formula & symmetry & case & theory & result \\
\hline
Pt3Si & P-3c1 & (10-10) surface & an ML model of the study of adsorption in HSE06+D4 (starting from r2SCAN's structures) & adsorption energy of H by HSE06+D4 -0.81 eV \\
Ca2Pd2Ni2P3 & I-4m2 & (114) surface & an ML model of the study of adsorption in HSE06+D4 (starting from r2SCAN's structures) & adsorption energy of O by HSE06+D4 -0.39 eV \\
Ir2 Mo3 O12 & R-3c & (11-20) surface plane & ML-RPBE & adsorption energy of N by RPBE 0.56 eV \\
In2 Sr1 Y1 & Pmma & (0 0 1) surface plane & ML-RPBE & adsorption energy of H by RPBE -0.25 eV \\
Ag1 Na2 Nb2 P1 S9 & P1 & (1 1 0) surface plane & an ML model of the study of adsorption in HSE06+D4 (starting from r2SCAN's structures) & adsorption energy of CO by HSE06+D4 -0.47 eV \\
PdSnSi & P21/m & (100) surface & ML-r2SCAN & adsorption energy of H by r2SCAN 0.11 eV \\
Fe3 Si1 & I4/mmm & (1 1 4) surface plane & ML-RPBE & adsorption energy of O by RPBE -0.39 eV \\
MnHf2S4 & C2/m & (111) surface & ML-RPBE & adsorption energy of H by RPBE 0.16 eV \\